Machine-learning estimates, not calculations

[estimated HSE06] h-BN (P63/mmc), interstitial Fe next to interstitial H: pairing energy (Fe(i) (q = +1) + H(i) (q = -1) → (Fe(i)–H(i)) (q = 0), energy released on pairing) = 2.4 eV
[ML-predicted HSE06] GaN, defect pair of the hydrogen interstitial and an iodine substitutional on nitrogen: pairing energy (I(N) (q = +2) + H(i) (q = +1) → (I(N)–H(i)) (q = +3), energy released on pairing) = -0.76 eV
[ML-HSE06] rhombohedral LaAlO3 (R-3c, #167), defect pair of a titanium substitutional on aluminum and a nitrogen substitutional on oxygen: pairing energy (N(O) (q = +3) + Ti(Al) (q = +1) → (N(O)–Ti(Al)) (q = +4), energy released on pairing) = -0.48 eV
[ML-estimated HSE06] 4H-SiC, defect pair of a selenium substitutional on silicon and a calcium substitutional on silicon: pairing energy (n-type limit, E_F = E_c, energy released on pairing) = 0.49 eV